Estimates for ideal, clean interfaces

ML-predicted r2SCAN+rVV10 gives a film of inverse perovskite Ti$_3$AlN (111) on orthorhombic Ag$_2$SeO$_4$ (001) (remark: this method failed a lab check: work of separation) a work of separation (WoS) of 5.29 J m-2. ML-predicted r2SCAN+rVV10 gives a film of orthorhombic Cu$_2$GeTe$_3$ (101) on hexagonal Ti$_2$GaC (0001) a work of separation (WoS) of 3.11 J m-2. ML-predicted r2SCAN+rVV10 gives P63/mmc Pt2B(0001) on Pnma IrSi(101) a work of separation (WoS) of 3.15 J m-2. ML-predicted r2SCAN+rVV10 gives a film of fcc Cu (111) on tetragonal V$_8$N (110) a work of separation (WoS) of 3.67 J m-2.